Machine-learning estimates for real and hypothetical materials (not calculations).

## HoPd₂Sc₁₀ (No. 69)
ML-r2SCAN results
plasmonic quality −ε1/ε2 at 633 nm: 0.20

## Y₂Pd₆P (No. 225)
ML-r2SCAN results
plasmonic quality −ε1/ε2 at 633 nm: 0.00

## IrAg₇ (No. 225)
ML-r2SCAN results
plasmonic quality −ε1/ε2 at 633 nm: 1.09

## Ti3Al3Sn2Ge5Pd7 (P1)
ML-r2SCAN results
plasmonic quality −ε1/ε2 at 633 nm: 0.02

## Sc₄NiPt₃ (No. 123)
ML-r2SCAN results
plasmonic quality −ε1/ε2 at 633 nm: 0.75

## ScAuRuSn (Pmmm)
ML-r2SCAN results
plasmonic quality −ε1/ε2 at 633 nm: 0.00

## Mg2TiPd8 (C2/m)
ML-r2SCAN results
plasmonic quality −ε1/ε2 at 633 nm: 0.19

## Ca₂W₃Sn₂ (No. 12)
ML-r2SCAN results
plasmonic quality −ε1/ε2 at 633 nm: 0.00

## La7ZrTiGa8Ru2 (P4/mmm)
ML-r2SCAN results
plasmonic quality −ε1/ε2 at 633 nm: 0.09

## Hf₈Cr₃Ni₂S₄N₄ (No. 38)
ML-r2SCAN results
plasmonic quality −ε1/ε2 at 633 nm: 0.00

## Sr₂CaNi₃Ge₃ (No. 187)
ML-r2SCAN results
plasmonic quality −ε1/ε2 at 633 nm: 0.37

## Fe3PdTe8 (P1)
ML-r2SCAN+rVV10 results
plasmonic quality −ε1/ε2 at 633 nm: 0.03